Crystal	Symmetry	Functional	Remark	Highest-frequency Γ mode without LO–TO splitting [1/cm]
Al₃Ge₃SbSe₁₀	P1̄	ML-r2SCAN+rVV10	without LO-TO splitting	396